Compound & Symmetry & Method & Remark & Highest optical phonon frequency at Γ [cm-1] \\
\hline
Y5Sb & R-3m & ML-r²SCAN & without LO-TO splitting & 159 \\
rhombohedral Na$_{3}$U$_{4}$O$_{12}$ & R$\bar{3}$ & ML-r2SCAN+U & without LO-TO splitting & 775 \\
orthorhombic PtSnTa$_{2}$O$_{8}$ & Pbam & ML-r2SCAN+U & without LO-TO splitting & 878 \\
Y3O3Se & R-3 & ML-r²SCAN & without LO-TO splitting & 496 \\
monoclinic LiBC$_{2}$O$_{6}$ & C2 & ML-r2SCANh & without LO-TO splitting & 1695 \\
triclinic C$_{10}$H$_{22}$O$_{2}$Sn & P$\bar{1}$ & ML-HSE06 & without LO-TO splitting & 3097 \\
As4MgO9 & P2/c & ML-r²SCAN & without LO-TO splitting & 948 \\
orthorhombic ZnAl$_{2}$GeN$_{4}$ & Pmn2$_{1}$ & ML-r2SCANh & without LO-TO splitting & 805 \\
NaCuHfSe3 & Cmcm & ML-r²SCAN & without LO-TO splitting & 222 \\
cubic BaSr$_{6}$Zr$_{7}$O$_{21}$ & I$\bar{4}$3m & ML-PBE0 & without LO-TO splitting & 789 \\
tetragonal LaCuORu & P4/nmm & ML-r²SCAN & without LO-TO splitting & 432 \\
AgScSnSe4 & Imma & ML-r²SCAN & without LO-TO splitting & 268 \\